# Properties predicted by machine learning for possibly hypothetical materials (not simulated directly)

monolayer ZrS2 on Cd(0001) by ML-r2SCAN+rVV10 with HSE06 band edges (remark: this method failed a lab check) => φBn 0.3 eV
Mg32OSe31 (No. 215) by ML-r2SCAN+rVV10 => B0 52 GPa
Fe(110) on Mo-ended MoB2(0001) (rhombohedral MoB2 structure) by ML-r2SCAN+rVV10 (remark: this method failed a lab check) => reversible work per unit area to separate the interface into two free surfaces 5.1 J m⁻²
Au (gold) (No. 141), isolated Ag impurity by ML-r2SCAN => heat of solution with respect to the pure elemental solute -0.2 eV
Mo3Si on 6H-SiC(0001) by ML-r2SCAN => specific interfacial energy 2.3 J m⁻²
Ga5CaTlO10 (No. 14) by ML-r2SCAN => shear modulus of elasticity 45 GPa
CsCl-type HoHg(111)/monoclinic MgGeO3(110) interface by ML-r2SCAN+rVV10 (remark: this method failed a lab check) => work per unit area to separate the interface into two free surfaces 2.0 J m⁻²
PtP2 (Pa-3), C on P's site by ML-r2SCAN with HSE06 band edges (remark: further charges may be stable) => (-1/0) level relative to the valence band maximum 0.0 eV
Ir2AlB (P63/mmc), (10-10) surface by ML-r2SCAN => surface energy per unit area 1.8 J m⁻²
Sr2ZnSi2O7 (P-421m), (201) surface by ML-r2SCAN => ionization potential 5.9 eV
monoclinic SrGa4O7(100)/cubic CeO2(111) interface by ML-r2SCAN+rVV10 (remark: this method failed a lab check) => work per unit area to separate the interface into two free surfaces 1.7 J m⁻²
Ni3MgO4 (No. 221), neutral O monovacancy (V_O), O-rich by ML-r2SCAN+U => ΔEf 4.9 eV
ZnBeS2 (Pc) by ML-r2SCAN and r2SCAN+rVV10 => electronic dielectric constant 5.2
NaBPO4F (No. 12), T/K = 300 by ML-r2SCAN => isotopically pure κph 3 W/mK
GaCo5FeTa (No. 123) by ML-r2SCAN => estimated bandgap 0.0 eV
TiZr2S4 (C2/m) by ML-r2SCAN => shear modulus of elasticity 54 GPa
ordered Cs0.5Rb0.5Bi (No. 19), Er substituting for Bi (Er_Bi), growth conditions giving the lowest defect formation energy by ML-r2SCAN+rVV10 with HSE06 band edges (remark: further charges may be stable) => formation energy (EF = Eg/2) 2.6 eV
Ba2Sn2S3O3 (P2) by ML-GW (G₀W₀@r2SCAN) => estimated bandgap 3.6 eV
SnRu2Ti3LaBaSe (No. 129) by ML-r2SCAN => shear modulus of elasticity 38 GPa
amorphous Ta66Zr18Sr8Sc8 oxide by ML-r2SCAN (remark: a learned potential made the glass) => static k value 19
TaS2I2 (No. 2), T/K = 300 by ML-r2SCAN+rVV10 => isotopically pure κph 4 W/mK
YGa on InAlP2(001) by ML-r2SCAN with HSE06 band edges (remark: this method failed a lab check) => φBn 0.8 eV
glassy Sb30Te21S49 (at.%) by ML-r2SCAN+rVV10 (remark: a learned potential made the glass) => gravimetric density 4.5 g/cm3
monoclinic Bi2In4S9(101)/orthorhombic MoO3(100) junction by ML-r2SCAN+rVV10 with HSE06 band edges => valence-band edge of Bi2In4S9 above that of MoO3 2.6 eV